Predictions of a model fitted to DFT for real and hypothetical materials (not first-principles results):

ML-r2SCAN gives CsNpF6 (R-3) an estimated band gap of 1.2 eV.
ML-r²SCAN+rVV10 predicts that monolayer TiS3 on Cr(110) has a unrelaxed work of separation of 5.5 J/m².
ML-r2SCAN predicts that the (10-14) Ti3Os5Ge2 surface (R-3m) has a work function of 4.2 eV.
ML-r²SCAN+rVV10 predicts that 1L-HfS2/ZrSiSe has a unrelaxed work of separation of 0.3 J/m².
ML-r²SCAN+rVV10 gives amorphous Hf54Si30Sr16 oxide (remark: a learned potential made the glass) a density of 6.4 g/cm³.
ML-r²SCAN with HSE06 band edges predicts that the interface between RhO2 and Si(001), with segregated Pd (remark: this method failed a lab check) has an electron barrier of 0.6 eV.
ML-r2SCAN predicts that Zr12H6CN5 (R3m) has a bulk modulus of 177 GPa.
ML-r²SCAN+rVV10 predicts that silicon lanthanum boron oxynitride glass (La/(Si+La+B) = 0.18, B/(Si+La+B) = 0.04, N/(N+O) = 0.45) (remark: a learned potential made the glass) has a formation energy of -2.2 eV/atom.
an ML model of a dielectric-dependent hybrid+SOC predicts that the junction between YLuO3 and NaNbO3, (001) orientation, at the in-plane lattice constant of GdScO3 (remark: this method failed a lab check) has a hole barrier from the first layer into the second of 0.4 eV.
ML-PBEsol+SOC gives Ti6NiSb2 (P-62m) a resistivity at 300 K of 71 μΩ cm.
ML-r²SCAN with HSE06 band edges predicts that the interface between LaSi2 and diamond(001) (remark: this method failed a lab check) has an electron barrier of 4.4 eV.
ML-r2SCAN gives AuTc on an a-HfO2 substrate, with 4.5 interfacial O atoms per nm² (remark: a learned potential made the glass; this method failed a lab check) an effective work function of 5.3 eV.
ML-r²SCAN+rVV10 with HSE06 band edges gives N on Te's site in Cu2CdSnTe3S (Cm) (in the growth that favours it most) (remark: further charges may be stable) a formation energy with Fermi level in mid gap of 3.0 eV.
ML-r2SCAN gives largely disordered Ca3Pb on an a-HfO2 substrate (remark: a learned potential made the glass; this method failed a lab check) an effective work function of 3.3 eV.
ML-r²SCAN+D3 predicts that amorphous Ga34Se46S20 (remark: a learned potential made the glass) has a formation energy of -0.5 eV/atom.
ML-r2SCAN gives the (001) Sr2Ge5N8 surface (Pnma) an ionization potential of 4.3 eV.
ML-r²SCAN+rVV10 gives Hf4GeSe9 (R-3m) a shear modulus of 22 GPa.
ML-r2SCAN predicts that Sc2Bi3Te2Pd6 (Imm2) has a plasma frequency of 3.1 eV.
ML-r2SCAN gives Y as a dilute alloying solute in face-centered tetragonal indium a heat of solution from its element of -1.5 eV.
ML-r²SCAN+rVV10 gives Si0.65La0.31Zn0.04O1.805 glass (remark: a learned potential made the glass) a density of 3.9 g/cm³.
ML-r2SCAN gives the (010) surface of CaNb4Se8 (C2/m) a surface energy of 0.5 J/m2.
ML-r²SCAN+rVV10 gives the (11-20) surface of MnInGaS4 (R3m) a work function of 5.1 eV.
ML-HSE06 predicts that silicon magnesium oxynitride glass (Mg/(Si+Mg) = 0.26, N/(N+O) = 0.2) (remark: a learned potential made the glass) has an estimated gap with tail states of 4.6 eV.
ML-r2SCAN predicts that Sc4Al13In2Ga9Bi12 (P4/mmm) has a shear modulus of 16 GPa.